Surrogate-model predictions

Calculations on cubic KCl (100) deposited on rhombohedral RbPrSe$_{2}$ (0001) with ML-r2SCAN+rVV10 yield a work of separation of 0.23 J/m².
With ML-r2SCAN+rVV10, we obtain for hexagonal CaIn$_{2}$P$_{2}$ (10$\bar{1}$0) deposited on cubic NaCl (110) a work of separation of 0.33 J/m².